Estimates from a network trained on simulations for possibly hypothetical materials:

| Formula | Space group | System | Method | Remark | Charge-state transition level (1+/0) referenced to the VBM [eV] |
|---|---|---|---|---|---|
| molybdenum nitride (MoN2) | Fd-3m | nitrogen self-interstitial (N(i)) | ML-r²SCAN with HSE06 band edges | further charges may be stable | 0.9 |